ML-DFT-r2SCAN predicts that the cesium tantalum oxide CsTaO3 (#12) (remark: without LO-TO splitting) has a maximum zone-center phonon frequency (no LO-TO splitting) of 883 cm⁻¹. ML-r2SCAN+rVV10 gives Ta(110) deposited on Ta2O5(100) (remark: this method failed a lab check) an interface separation energy of 2.56 J/m2. ML-DFT-r2SCAN gives Ba2Rh3PtGe4 (P63mc) a plasma frequency ω_p of 3.60 eV. ML-r2SCAN+rVV10 predicts that amorphous B34Al25Y22La19 oxide (remark: a learned potential made the glass) has an E of 88 GPa. ML-r2SCAN+rVV10 gives (SF6)(F2) (#1) a bulk modulus B_0 of 8.8 GPa. ML-HSE06+SOC predicts that Al0.1875Ga0.8125P/In0.1875Ga0.8125P on GaAs(001) (remark: this method failed a lab check) has a conduction band step from Al0.1875Ga0.8125P to In0.1875Ga0.8125P of 0.20 eV. ML-DFT-r2SCAN gives the rubidium silver oxide RbAg2O4 (#88) (for T = 300 K) a κ_L (isotopically pure) of 5.5 W/(m·K). ML-DFT-r2SCAN predicts that Ho4Fe3Ga16 (P4/mmm) has an enthalpy of formation of -0.43 eV atom⁻¹.